Properties predicted by machine learning for materials that may not exist:

Formula & Space group & Method & Total magnetic moment per atom [Bohr magnetons per atom] \\
\hline
ZnGa4Al & Pm & ML-r²SCAN & 0.000 \\
Ca$_7$SnNb$_{16}$O$_{32}$ & C222$_1$, #20 & ML-r²SCAN & 0.001 \\